Estimates from a network trained on simulations for real and hypothetical materials:

compound & symmetry & functional & Drude plasma frequency [eV] \\
\hline
cubic Fe15Ir & Pm-3m & ML-DFT (r2SCAN) & 5.2 \\